Q: What does ML-DD-RSH-CAM with r2SCAN's spin-orbit coupling give for Zr4PbRh3 (P-43n, cubic)?
A: The estimated bandgap is 0.28 eV.

Task: estimate the ML-DFT-HSE06 result for C6H7BrClN (P-1, triclinic).
Answer: estimated bandgap 4.02 eV

Q: What does ML-DD-r2SCANH with spin-orbit coupling give for SrPtPoO6 (P312, trigonal)?
A: The estimated bandgap is 2.88 eV.

Q: What does ML-DFT-HSE06 give for AlMg4N3 (P1, triclinic)?
A: The estimated bandgap is 0.42 eV.

Task: estimate the ML-DD-r2SCANH with spin-orbit coupling result for Cs3Y2ScSe4S2 (P-1, triclinic).
Answer: estimated bandgap 3.16 eV

Task: estimate the ML-DFT-HSE06 result for Mg10As2S7 (C2/m, monoclinic).
Answer: estimated bandgap 2.10 eV

Q: What does ML-G0W0 with spin-orbit coupling give for K3Sr3AlP4 (P63mc, hexagonal)?
A: The estimated bandgap is 2.02 eV.

Task: estimate the ML-DFT-HSE06 result for MgCuC (P63/mmc, hexagonal).
Answer: estimated bandgap 0.00 eV

Q: What does ML-DFT-HSE06 give for C22H30O6S2 (Pna21, orthorhombic)?
A: The estimated bandgap is 4.51 eV.

Q: What does ML-DFT-HSE06 give for SbH19C20Br2N4 (R-3m, rhombohedral)?
A: The estimated bandgap is 2.80 eV.

Q: What does ML-DFT-HSE06 give for Be4TeO12 (P-31m, trigonal)?
A: The estimated bandgap is 3.65 eV.

Q: What does ML-DD-r2SCANH with spin-orbit coupling give for NaSn3As3 (Pnma)?
A: The estimated bandgap is 0.93 eV.

Q: What does ML-DD-r2SCANH with spin-orbit coupling give for V2SeO8 (Cmm2, orthorhombic)?
A: The estimated bandgap is 2.70 eV.

Task: estimate the ML-DFT-HSE06 result for In2SiF6 (Fm-3m, cubic).
Answer: estimated bandgap 4.83 eV

Task: estimate the ML-DFT-HSE06 result for Cs3CdPbBr4Cl3 (P-1).
Answer: estimated bandgap 3.85 eV

Task: estimate the ML-DFT-HSE06 result for LiBiF4 (I41md, tetragonal).
Answer: estimated bandgap 5.83 eV